Task: estimate the ML-r²SCAN+rVV10 result for amorphous 68.4TiO₂-23Al₂O₃-8.6Ga₂O₃ (mol%) (remark: a learned potential made the glass).
Answer: E-modulus 134 GPa